* ScGaN2 [P-42m]: ML-r2SCAN and HSE06 ε_∞ 5.53
* SrMg2As2 [P-3m1]: ML-r2SCAN meta-GGA ε_∞ 7.46
* AgYF4 [I4_1/a]: ML-HSE06 hybrid DFT ε_∞ 2.49
* Zn3Sn2O7 [Cmc21]: ML-r2SCANh ε_∞ 4.10